| Formula | Symmetry | Theory | Energy of the next conduction band above the lowest one [eV] |
|---|---|---|---|
| NaAg2Br3O6F6 | #143 | ML-r2SCAN+rVV10 | 0.12 |
| Se18H7F5 | #15 | ML-r2SCAN+rVV10 | 0.02 |
| MgBe2ZnS4 | #82 | ML-r2SCAN+rVV10 | 0.49 |
| Si10H16BrSnN4S2 | #2 | ML-r2SCAN+rVV10 | 0.16 |
| Ta2O5(CO2) | P21/c | ML-r2SCAN+rVV10 | 0.04 |
| Cs4Sr3C10 | #15 | ML-r²SCAN | 0.04 |
| Ba2CaF6 | #139 | ML-r²SCAN | 0.39 |
| GeSb2O5 | Pnma | ML-r2SCAN+rVV10 | 0.09 |